These calculated values have been blurred a little, so none is exact

[approximate HSE06] monoclinic HfO2, 1NN complex of S on the O sublattice with substitutional Ca on the Hf site (remark: Ca_Hf–S_O(+4) may not be converged): +4/+2 level below the conduction band minimum = 4.69 eV